Estimated by a model fitted to DFT

Within ML-HSE06 hybrid DFT, titanium at the gallium position paired with iron at the gallium position in monoclinic gallium(III) oxide is found to have a binding energy (positive if they attract) (Fermi level at mid-gap) of 0.05 eV.